Compound & Symmetry & Case & Method & Surface energy per unit area [J/m²] \\
\hline
NaLiAc2O4 & R3m & (10-17) surface & ML-DFT-r2SCAN & 0.6 \\
Ag2SiPd7 & I4/mmm & (103) surface & ML-DFT-r2SCAN & 1.5 \\
Sc3MgHg4 & Im-3m & (111) surface & ML-DFT (LDA) & 1.3 \\
Ra2BeZn3Sb4 & C2/m & (11-1) surface & ML-DFT-r2SCAN & 0.4 \\
BaZr3N4 & Pm-3m & (100) surface & ML-r2SCAN+rVV10 & 0.8 \\
Mg2CdZn2Se5 & I-4m2 & (114) surface & ML-DFT-r2SCAN & 0.5 \\
La4IrTeSe2 & P2/m & (10-1) surface & ML-r2SCAN+rVV10 & 0.7 \\
Fe5As2 & C2/c & (001) surface & ML-DFT-r2SCAN & 1.0 \\
CsIn2SbTe2 & P-4m2 & (112) surface & ML-r2SCAN+rVV10 & 0.4 \\
NiAuSb4 & Imm2 & (132) surface & ML-r2SCAN+rVV10 & 0.7 \\
O-form P2O5 & - & (100) surface & ML-r2SCAN+rVV10 & 0.7 \\
Hf7SiO16 & Pnna & (010) surface & ML-DFT-r2SCAN & 1.5 \\
RuBrCl3 & P2 & (110) surface & ML-r2SCAN+rVV10 & 0.2 \\
Sr7CaCr8O32 & P1 & (010) surface & ML-DFT-r2SCAN & 0.4 \\
Tb2TeSe2 & Pnma & (001) surface & ML-DFT-r2SCAN & 0.5 \\
Co4IrGa8 & P4/mmm & (210) surface & ML-DFT-r2SCAN & 1.4 \\
KZr2Se6 & Immm & (011) surface & ML-r2SCAN+rVV10 & 0.3 \\
MgSrSnSe4 & Ama2 & (100) surface & ML-r2SCAN+rVV10 & 0.5 \\
Mg7Ag16SnSb2P4O44 & P4/mmm & (100) surface & ML-DFT-r2SCAN & 0.9 \\
TaAlGe & Fdd2 & (113) surface & ML-DFT-r2SCAN & 1.9 \\
Ba3LaMgNb3O12 & R-3m & (02-21) surface & ML-DFT-r2SCAN & 1.2 \\
ZnTe5 & P21/m & (001) surface & ML-DFT-r2SCAN & 0.1 \\
TiSbPu & Immm & (011) surface & ML-DFT-r2SCAN & 1.1 \\
CdMnCr4S8 & F-43m & (100) surface & ML-r2SCAN+rVV10 & 1.0 \\